* (10-10)-oriented Ca$_3$P$_6$O$_6$N$_8$ surface (space group #147), from the bulk band edges: ML-r2SCAN meta-GGA valence band maximum below the vacuum level 5.77 eV